Estimates, from a fitted model

# ML-estimated forbidden gap [eV]; ML-estimated shear modulus μ [GPa]; ML-estimated melting point [K]
As2EuMg2: 1.2, 37, 1737
Ga1.9Sn0.1O3: 4.9, 77, 1847
La0.84Ce0.16P3O9 (C2221): 7.3, 29, 1239
Ba3BrO8Se3: 4.4, 21, 1239
MnSe0.85S0.15: 2.7, 19, 1545
Ca0.99Sn0.01F2: 10.6, 42, 1665
AsFPbS3Sr: 2.2, 19, 982
Gd1.2Sc0.8Te3: 0.39, 26, 1614
Sn0.41Ca0.59S: 1.8, 29, 1373
Br4C22Cl4I4O2 (P-1): 1.9, 5.2, 643
CoH16KO22P5: 4.5, 18, 641
As1.7Si0.3Os: 0.76, 110, 1614
InTe3: 0.8, 12, 793
CdGeN2: 2.2, 76, 1604
AgBiHgS3: 1.4, 15, 885
GeMgTe2: 0.9, 22, 1068